These calculated values have been blurred a little, so none is exact

zincblende InP, pair made of an indium vacancy defect and phosphorus-site selenium
functional: approximate hybrid DFT (HSE06)
remark: Se_P–v_In can rearrange into a lower defect; v_In(0) can rearrange into a lower defect; the host may rearrange around v_In(0); v_In can rearrange into a lower defect
complex binding energy for neutral pair from neutral constituents (positive if bound): 1.43 eV

monoclinic HfO$_2$, pair made of an oxygen vacancy defect and hafnium-site zirconium
functional: approximate hybrid DFT (HSE06)
complex binding energy for (Zr$_\text{Hf}$–Vac$_\text{O}$)$^{0}$ from Zr$_\text{Hf}^{0}$ + Vac$_\text{O}^{0}$ (positive if bound): -0.23 eV

sapphire (Al$_2$O$_3$), pair made of aluminum-site magnesium and oxygen-site carbon
functional: approximate hybrid DFT (HSE06)
complex binding energy for (C$_\text{O}$–Mg$_\text{Al}$)$^{2-}$ from C$_\text{O}^{-}$ + Mg$_\text{Al}^{-}$ (positive if bound): -1.06 eV

diamond cubic Si [No. 227], pair made of a selenium substitutional and a gallium substitutional
functional: approximate hybrid DFT (HSE06)
complex binding energy for Fermi energy at the conduction band edge (positive if bound): 1.01 eV

monoclinic Ga$_2$O$_3$, pair made of gallium-site lithium and gallium-site indium
functional: approximate hybrid DFT (HSE06)
remark: the host may rearrange around In_Ga–Li_Ga(+2)
complex binding energy for (In$_\text{Ga}$–Li$_\text{Ga}$)$^{2+}$ from In$_\text{Ga}^{0}$ + Li$_\text{Ga}^{+}$ + h⁺ (positive if bound): 0.29 eV

alpha-quartz SiO$_2$, pair made of a copper interstitial defect and silicon-site zirconium
functional: approximate hybrid DFT (HSE06)
complex binding energy for Fermi energy at the valence band edge (positive if bound): 0.63 eV

3C-SiC [No. 216], pair made of carbon-site oxygen and a carbon-on-silicon antisite
functional: approximate hybrid DFT (HSE06)
complex binding energy for (C$_\text{Si}$–O$_\text{C}$)$^{2+}$ from C$_\text{Si}^{0}$ + O$_\text{C}^{2+}$ (positive if bound): 1.35 eV

tetragonal SrTiO$_3$ [No. 140], pair made of a hydrogen interstitial defect and strontium-site sodium
functional: approximate hybrid DFT (HSE06)
remark: sensitive to the host's soft mode; the perfect host can distort, which the reference lacks
complex binding energy for (Na$_\text{Sr}$–H$_\text{i}$)$^{0}$ from Na$_\text{Sr}^{-}$ + H$_\text{i}^{+}$ (positive if bound): 0.09 eV

CuAu-I ordered InGaAs$_2$ [No. 115], pair made of an arsenic vacancy defect and gallium-site zinc, ordered alloy phase
functional: approximate hybrid DFT (HSE06)
complex binding energy for (Zn$_\text{Ga}$–Vac$_\text{As}$)$^{0}$ from Zn$_\text{Ga}^{-}$ + Vac$_\text{As}^{+}$ (positive if bound): 0.54 eV

C [Fd-3m], Al on C's site next to a vacancy of C
functional: approximate hybrid DFT (HSE06)
remark: Al_C–v_C(-3) may not be converged
complex binding energy for Fermi energy at the conduction band edge (positive if bound): 7.48 eV

monoclinic HfZrO$_4$ [No. 7], pair made of oxygen-site fluorine and oxygen-site carbon, ordered alloy phase
functional: approximate hybrid DFT (HSE06)
complex binding energy for (C$_\text{O}$–F$_\text{O}$)$^{3+}$ from C$_\text{O}^{2+}$ + F$_\text{O}^{+}$ (positive if bound): -0.39 eV

cubic In$_2$O$_3$, pair made of oxygen-site carbon and oxygen-site carbon
functional: approximate hybrid DFT (HSE06)
remark: C_O–C_O(+8) is lower with its parts further apart; C_O–C_O(+8) may not be converged; the host may rearrange around C_O(+4); a level of C_O–C_O may be missing
complex binding energy for (C$_\text{O}$–C$_\text{O}$)$^{8+}$ from C$_\text{O}^{4+}$ + C$_\text{O}^{4+}$ (positive if bound): -4.33 eV

tetragonal rutile SnO$_2$, pair made of a tin vacancy defect and tin-site antimony
functional: approximate hybrid DFT (HSE06)
remark: Sb_Sn–v_Sn can rearrange into a lower defect; v_Sn can rearrange into a lower defect
complex binding energy for (Sb$_\text{Sn}$–Vac$_\text{Sn}$)$^{2-}$ from Sb$_\text{Sn}^{+}$ + Vac$_\text{Sn}^{3-}$ (positive if bound): 1.73 eV

zircon-type HfSiO$_4$, pair made of silicon-site boron and silicon-site aluminum
functional: approximate hybrid DFT (HSE06)
remark: Al_Si–B_Si can rearrange into a lower defect
complex binding energy for Fermi energy at the conduction band edge (positive if bound): -0.1 eV

cubic Y2O3 [Ia-3], vacancy of O next to interstitial H
functional: approximate hybrid DFT (HSE06)
complex binding energy for (Vac$_\text{O}$–H$_\text{i}$)$^{2-}$ from Vac$_\text{O}^{-}$ + H$_\text{i}^{-}$ (positive if bound): -0.64 eV

w-AlN, pair made of an aluminum vacancy defect and aluminum-site zinc
functional: approximate hybrid DFT (HSE06)
remark: Zn_Al–v_Al(+1) can rearrange into a lower defect; Zn_Al–v_Al can rearrange into a lower defect; v_Al can rearrange into a lower defect
complex binding energy for Fermi energy at the valence band edge (positive if bound): 0.27 eV

diamond-cubic Ge, pair made of a hydrogen interstitial defect and a nitrogen substitutional
functional: approximate hybrid DFT (HSE06)
complex binding energy for (N$_\text{Ge}$–H$_\text{i}$)$^{0}$ from N$_\text{Ge}^{-}$ + H$_\text{i}^{+}$ (positive if bound): 1.91 eV